Surrogate-model predictions

According to estimated HSE06, F on O's site next to Si on Ti's site in rutile TiO2 in P42/mnm (remark: shallow levels aren't counted) has a +2/+1 charge-state transition energy above the VBM of 0.28 eV.
According to surrogate HSE06, interstitial palladium diffusion in Ga2O3 in C2/m (β-phase, charge 0) has a long-range migration barrier of 0.31 eV.
At the estimated HSE06 level, Sc on In's site next to interstitial C in In0.5Ga0.5As, with In and Ga in alternate (001) planes (the real alloy is mostly random) shows a binding energy of the complex formed via Sc_In(0) + C_i(+2) → Sc_In–C_i(+2) of 0.28 eV.
At the surrogate HSE06 level, one Lu atom in place of a host Mo atom with Nb occupying one Mo site as its nearest neighbour in 2H-MoS2 in P63/mmc (remark: shallow levels aren't counted) shows a CBM-referenced depth of ε(-1/-2) of 1.04 eV.
According to ML-estimated HSE06, Zr on Mg's site next to interstitial C in rock-salt MgO has an energy released by the reaction Zr_Mg(+2) + C_i(+3) → Zr_Mg–C_i(+5) of -2.46 eV.
At the ML-HSE06 level, C on O's site next to Sr on Y's site in cubic Y2O3 (remark: shallow levels aren't counted) shows a transition level above valence band (+5/+3) of 2.48 eV.
At the estimated HSE06 level, Na in place of one Hf atom beside Fe on the Hf site in m-HfO2 shows a fixed-charge binding energy for Fe_Hf(-1) + Na_Hf(-2) → Fe_Hf–Na_Hf(-3) of 0.33 eV.
According to ML-predicted r2SCAN, La_int in the +3 charge state in cuprite Cu2O has a hopping barrier for long-range diffusion of 0.85 eV.
According to estimated HSE06, the H interstitial in the first coordination shell of a single La atom replacing Al in wurtzite AlN in P63mc has an equilibrium binding energy at mid-gap of 0.87 eV.
According to estimated HSE06, a nearest-neighbor pair of Mg replacing a Ga atom and substitutional Ca on the Ga sublattice in zinc-blende GaP has a binding energy for E_F pinned at mid-gap of -0.38 eV.
According to surrogate HSE06, Mg on Si's site next to interstitial Cr in sinoite (Si2N2O) (remark: shallow levels aren't counted) has a -1/-2 thermodynamic level below the CBM of 1.11 eV.
According to ML-predicted r2SCAN, Cl_int^0 in C (diamond-cubic) has a diffusion barrier of 3.75 eV.
At the ML-estimated HSE06 level, the K interstitial and F substituting for O on neighbouring sites in quartz-type GeO2 shows an equilibrium binding energy at mid-gap of -0.46 eV.
At the estimated HSE06 level, Y substituting for Sr as a nearest neighbour of the N_O substitutional defect in tetragonal SrTiO3 shows a binding energy (positive if they attract) (N_O(+5) + Y_Sr(+1) → N_O–Y_Sr(+6)) of 0.01 eV.
At the ML-predicted HSE06 level, a complex of substitutional tellurium on the oxygen sublattice and yttrium on the indium site in bixbyite In2O3 shows a binding energy (positive if they attract) (Te_O(0) + Y_In(0) → Te_O–Y_In(0)) of -0.02 eV.
According to ML-estimated r2SCAN, Ru interstitial carrying total charge +2 in AlAs in F-43m (zinc-blende) has a migration barrier of 1.46 eV.